crystal; symmetry; theory; bulk modulus B [GPa]
HfZrAg2I4Br4; P4/nmm; ML-r2SCAN+rVV10; 17